Rough figures, taken from calculations and perturbed at random

zinc-blende GaP, complex formed by tellurium on the phosphorus site and nitrogen on the phosphorus site
functional: approximate DFT-HSE06
remark: the host may rearrange around N_P–Te_P(-1)
transition level above valence band (+1/-1): 2.04 eV

ZnGaInO₄ (P2/m), complex formed by a missing oxygen atom and a zinc antisite on the gallium site, alloy with ordered site occupancy
functional: approximate DFT-HSE06
binding energy (positive if they attract) (Fermi level at the conduction band's bottom): 0.28 eV